Learned estimates of DFT results for real and hypothetical materials (not first-principles results).

When Mg2SiMoO6(010) surface (P21/c) is calculated with ML-r2SCAN meta-GGA, the ionization energy is 4.96 eV.
We ran ML-r2SCAN meta-GGA on AlMgAsS4(100) surface (I4/mmm) and found that its ionization energy is 5.82 eV.